# Predictions of a model fitted to DFT for materials that may not exist (not calculations)

diamond (001) covered by hafnium | ML-DFT (r2SCAN) | γ$_{int}$: 2.00 J/m²
β-Ga$_{2}$O$_{3}$ ($\bar{2}$01) covered by TaPd$_{3}$ | ML-DFT (r2SCAN) | γ$_{int}$: 0.80 J/m²
gallium antimonide (001) covered by niobium | ML-DFT (r2SCAN) | γ$_{int}$: 0.48 J/m²
O-terminated diamond (001) covered by cobalt aluminide | ML-DFT (r2SCAN) | γ$_{int}$: -2.99 J/m²
diamond (001) covered by TiRe | ML-DFT (r2SCAN) | γ$_{int}$: 3.32 J/m²
ScZn on CdSe(0001) | ML-DFT (r2SCAN) | γ$_{int}$: -1.15 J/m²
AlGaN$_{2}$ (000$\bar{1}$) covered by Er$_{3}$Si$_{5}$ | ML-DFT (r2SCAN) | γ$_{int}$: 0.08 J/m²
zinc selenide (110) covered by ScRh | ML-DFT (r2SCAN) | γ$_{int}$: 0.14 J/m²